Estimated by a model fitted to DFT

- β-Ga2O3, nearest-neighbour pair of a single Mn atom replacing Ga and C substituting for Ga: surrogate HSE06 complex binding energy for total charge +3 0.18 eV